1. CsNpBr<sub>6</sub> (Pmma), at 300 K: ML-r2SCAN+rVV10 median mean free path Λ of thermal energy carriers 5.3 nm
2. Ba<sub>2</sub>MnSSe<sub>2</sub> (Pnma), at 300 K: ML-r2SCAN+rVV10 median mean free path Λ of thermal energy carriers 26.1 nm
3. Ag2HgSnTe3S (Cm), temperature: 300 K: ML-r2SCAN+rVV10 median mean free path Λ of thermal energy carriers 9.1 nm
4. GaMoBO<sub>6</sub> (P4<sub>2</sub>nm), at 300 K: ML-r2SCAN median mean free path Λ of thermal energy carriers 21.7 nm
5. silver niobate (Cmcm), at 300 K: ML-r2SCAN median mean free path Λ of thermal energy carriers 2.31 nm
6. CrSn(SiO<sub>4</sub>)<sub>2</sub> (P2<sub>1</sub>/m), at 300 K: ML-r2SCAN+U median mean free path Λ of thermal energy carriers 52 nm
7. Mg<sub>2</sub>Zn<sub>5</sub>AlOF<sub>15</sub> (Pmm2), at 300 K: ML-r2SCAN median mean free path Λ of thermal energy carriers 23.5 nm
8. Te<sub>2</sub>SO<sub>7</sub> (Pmn2<sub>1</sub>), at 300 K: ML-r2SCAN+rVV10 median mean free path Λ of thermal energy carriers 15.5 nm
9. ZnGa<sub>2</sub>SiAg<sub>2</sub>Te<sub>3</sub>S<sub>4</sub> (P-1), at 300 K: ML-r2SCAN+rVV10 median mean free path Λ of thermal energy carriers 36.3 nm
10. SrSnOTe (Pnma), at 300 K: ML-r2SCAN+rVV10 median mean free path Λ of thermal energy carriers 10.9 nm
11. HfMg<sub>4</sub>Ge<sub>2</sub>B<sub>6</sub>O<sub>19</sub> (P-42<sub>1</sub>m), at 300 K: ML-r2SCAN median mean free path Λ of thermal energy carriers 76 nm
12. Sr2PbTi2O8 (C2/m), at 300 K: ML-r2SCAN+U median mean free path Λ of thermal energy carriers 32.0 nm
13. Zn<sub>2</sub>N<sub>2</sub>Se<sub>6</sub> (R-3), at 300 K: ML-r2SCAN+rVV10 median mean free path Λ of thermal energy carriers 9.6 nm
14. BaYAgSe3 (P21/m), at 300 K: ML-r2SCAN+rVV10 median mean free path Λ of thermal energy carriers 28.2 nm
15. AgIn3As2Te2 (P-4m2), at 300 K: ML-r2SCAN+rVV10 median mean free path Λ of thermal energy carriers 18.2 nm
16. thorium disulfide (P4<sub>2</sub>/mnm), at 300 K: ML-r2SCAN median mean free path Λ of thermal energy carriers 52 nm
17. DyY<sub>3</sub>Tm<sub>3</sub>ScSe<sub>12</sub> (P2<sub>1</sub>/m), at 300 K: ML-r2SCAN+rVV10 median mean free path Λ of thermal energy carriers 19.3 nm
18. copper(I) tetrathiomolybdate (I-42m), at 300 K: ML-r2SCAN+rVV10 median mean free path Λ of thermal energy carriers 44 nm
19. AlTiSbO6 (P42nm), at 300 K: ML-r2SCAN median mean free path Λ of thermal energy carriers 66 nm
20. RbTlBiF6 (Pm), at 300 K: ML-r2SCAN+rVV10 median mean free path Λ of thermal energy carriers 3.8 nm
21. NaBO2 (R-3c), at 300 K: ML-r2SCAN median mean free path Λ of thermal energy carriers 3.7 nm
22. CeMn2O5 (Pbam), at 300 K: ML-r2SCAN+U median mean free path Λ of thermal energy carriers 71 nm
23. MnW<sub>2</sub>O<sub>8</sub> (P-1), at 300 K: ML-r2SCAN+U+rVV10 median mean free path Λ of thermal energy carriers 70 nm
24. NaCaCrF<sub>6</sub> (P-31c), at 300 K: ML-r2SCAN+U median mean free path Λ of thermal energy carriers 14.6 nm
25. barium metaphosphate (Pbam), at 300 K: ML-r2SCAN median mean free path Λ of thermal energy carriers 5.4 nm
26. Mg<sub>2</sub>ZnGeSe<sub>4</sub> (P-1), at 300 K: ML-r2SCAN median mean free path Λ of thermal energy carriers 25.5 nm
27. strontium indate (Pnma), at 300 K: ML-r2SCAN median mean free path Λ of thermal energy carriers 35.3 nm
28. ZnSnAsP (R3m), at 300 K: ML-r2SCAN+rVV10 median mean free path Λ of thermal energy carriers 252 nm
29. V<sub>2</sub>(SN<sub>2</sub>)Cl<sub>2</sub> (C2/m), at 300 K: ML-r2SCAN median mean free path Λ of thermal energy carriers 31.7 nm
30. Ca<sub>4</sub>B<sub>2</sub>IBrN<sub>4</sub> (P-1), at 300 K: ML-r2SCAN median mean free path Λ of thermal energy carriers 13.7 nm
31. MgGeN2 (I-42d), at 300 K: ML-r2SCAN median mean free path Λ of thermal energy carriers 200 nm
32. Cs2Sc5InS10 (P63/mmc), at 300 K: ML-r2SCAN median mean free path Λ of thermal energy carriers 16.1 nm